Estimates, from a fitted model

For each compound: ML-estimated incompressibility [GPa]; ML-estimated enthalpy of formation [eV atom⁻¹]; ML-estimated hardness [gigapascals]
trigonal vanadium nickel oxide (V2Ni4O9) (P-3c1, no. 165) 147, -1.8, 8.3
TaIn 139, -0.01, 3.94
NbAs0.6P0.4 189, -0.9, 6.3
BiB3Rh4 196, -0.29, 7.7
B4Si 169, -0.05, 26.1
Li6Al3Mo4P5O32 56, -2.5, 5.2
barium rubidium oxide (Ba0.91Rb0.09O2) 69, -2.1, 3.14
hexagonal calcium potassium antimonide (CaKSb) (P-62m, no. 189) 26.1, -0.9, 1.81
magnesium osmium oxide (Mg2Os2O7) 179, -1.8, 11.0
magnesium selenide (MgSe2) 58, -1.0, 3.16
hexagonal Ti3Si0.25Ge0.75C2 (P6_3/mmc, no. 194) 180, -0.9, 3.00
NaAl0.51Fe0.49Si2O6 100, -2.9, 8.3
AlP5O14 38.8, -2.5, 6.3
titanium scandium nitride (Ti3ScN2) 176, -1.5, 9.9
calcium samarium thallium telluride (CaSmTlTe3) 29.5, -1.4, 1.53
trigonal tin hydride (SnH) (P-3m1, no. 164) 20.6, 0.16, 1.85